The following values are all machine-learning estimates of the named functional's results, rather than calculations or measurements. Some random noise has been added.

If you need the segregation energy for one Pt atom in an interstitial position in the interfacial region of In (body-centred tetragonal)/Si(110) (remark: an idealized interface), ML-estimated DFT (r2SCAN) gives -2.81 eV.
Applied to one B atom in place of a host Ge atom at the interface between Rh2Ge (Co2Si type) and Ge(111) (remark: an idealized interface), ML-estimated DFT (r2SCAN) gives the bulk-to-interface transfer energy (dopant energy at the best interface site minus that in the semiconductor) as -0.3 eV.
The ML-estimated hybrid DFT (HSE06) result for the trapping energy (energy released when the neutral cluster binds one more neutral interstitial) of a single Fe interstitial bound to a vacant site bordered by two Bi in substitutional positions in diamond cubic Si (Fd-3m) is 2.17 eV.
Note that the ML-estimated hybrid DFT (HSE06) E<sub>bind</sub> for neutral pair from neutral constituents (energy cost of separating the pair) for interstitial Pt next to interstitial Ta in 4H-SiC (P63mc) is 2.7 eV.
System: TiO2(101) (rutile structure) coated with Ni(111), with 0.53 ML of O at the boundary (remark: this method failed a lab check: a work of adhesion's change between two substrates); functional: ML-estimated r2SCAN+rVV10; film-substrate work of separation (including relaxation, with the impurity remaining on the surface where it is more stable): 0.56 J/m^2.
With ML-estimated DFT (r2SCAN), the best-site segregation energy for CoSi2 on Si(110) with Cr at an interstitial site at the interface (remark: an idealized interface) is -3.24 eV.
The ML-estimated hybrid DFT (HSE06) value of the binding energy (positive if they attract) (between neutral defects) for the Si-As pair (Si_O–As_O) in rhombohedral lanthanum aluminate is 2.0 eV.
For the binding energy (positive if they attract) (between neutral defects) for a platinum interstitial defect complexed with a nickel interstitial defect in corundum (Al2O3), the ML-estimated hybrid DFT (HSE06) value is about 2.5 eV.
In ML-estimated DFT (r2SCAN), the work of separation (relaxed, with the impurity staying on whichever surface gives the lower energy) associated with Au(111) on Sc2O3(110) (bixbyite type) with an amount of Zr equivalent to 1 ML between them (remark: not checked against measurements) is 1.89 J/m^2.
Density functional theory with ML-estimated hybrid DFT (HSE06) puts the binding energy E_b (neutral pair from neutral constituents, energy cost of separating the pair) for Mg on Ge's site next to interstitial Pd in rutile GeO2 (P42/mnm) at 5.1 eV.
The value we adopt for the ML-estimated r2SCAN+rVV10 separation energy per unit area (after relaxation, impurity kept on the side that minimizes the energy) of Rh(111) bonded to ZrSiO4(100) (zircon type) with 5.1 atoms/nm² of S in between (remark: this method failed a lab check: a work of adhesion's change between two substrates) is 0.25 J/m^2.
